Estimated by a model fitted to DFT

monoclinic HfO2, Ca on Hf's site next to Mn on Hf's site; ML-predicted HSE06 (remark: shallow levels aren't counted); charge transition level (-2/-3) below the conduction band minimum 3.34 eV
bromellite (BeO), Ti on Be's site next to Y on Be's site; surrogate HSE06 (remark: shallow levels aren't counted); transition level below conduction band (+1/0) 2.03 eV
monoclinic Ga2O3, Ca_Ga-Cu_Ga complex; ML-HSE06 (remark: shallow levels aren't counted); E_C − ε(-1/-2) 1.98 eV
wurtzite AlN, Re_Al-V_N pair; estimated HSE06 (remark: shallow levels aren't counted); charge transition level (+4/+3) below the conduction band minimum 5.28 eV